Crystal, Symmetry, System, Theory, IP [eV]
CaNb2O6, P4_2/mnm, (100) face, ML-r2SCAN+rVV10, 7.63
triclinic NiV2O6, -, (011) face, ML-r2SCAN+U, 8.14